{"compound": "LiNi(SO₄)F·2H₂O", "space_group": "P2₁/m", "method": "ML-r2SCAN+U", "remark": "without LO-TO splitting", "maximum zone-center phonon frequency (no LO-TO splitting) [cm⁻¹]": 3642}
{"compound": "PtIn6Ga2Te8", "space_group": "P1", "system": "(10-1) surface", "method": "ML-r²SCAN", "VBM depth below vacuum [eV]": 5.01}
{"compound": "YInAu₂Ga₂ intermetallic", "space_group": "P3̄m1", "method": "ML-r²SCAN", "compression modulus [GPa]": 90}
{"compound": "TaS₂/single-layer α-In₂Se₃ (octahedral In down) junction", "method": "ML-r2SCAN+rVV10", "energy per unit area to separate the interface into unrelaxed slabs [J m-2]": 0.26}
{"compound": "Ag₂Mn(SO₄)₂·2H₂O", "space_group": "P1̄", "method": "ML-HSE06", "high-frequency relative permittivity": 2.75}
{"compound": "Nb₅Sb₂Te₂", "space_group": "C2/m", "method": "ML-r2SCAN+rVV10", "shear elastic modulus [GPa]": 52}
{"compound": "CaZn₁₅S₁₆ (calcium zinc sulfide)", "space_group": "P3m1", "method": "ML-r²SCAN", "mh* [m0]": 1.39}
{"compound": "HfTaNb₁₄ intermetallic", "space_group": "Cmmm", "system": "(010) surface plane", "method": "ML-RPBE", "DFT-RPBE CO adsorption energy [eV]": -2.42}
{"compound": "Zn₅O₄S", "space_group": "Cmc2₁", "method": "ML-r²SCAN", "predicted band gap [eV]": 1.41}
{"compound": "NiSi₁₅(CSb₂)₈Sb₁₆", "space_group": "P1", "method": "ML-HSE06", "predicted band gap [eV]": 0.11}
{"compound": "amorphous Y0.8Zr0.2O1.6 on InP", "method": "ML-r2SCAN with hybrid band edges", "remark": "a learned potential made the glass; this method failed a lab check", "conduction-band offset ΔEc (Y₀.₈Zr₀.₂O₁.₆ relative to InP) [eV]": 2.42}
{"compound": "amorphous Sn61Si26Ge13 oxide", "method": "ML-r2SCAN+rVV10", "remark": "a learned potential made the glass", "density [g cm⁻³]": 5.07}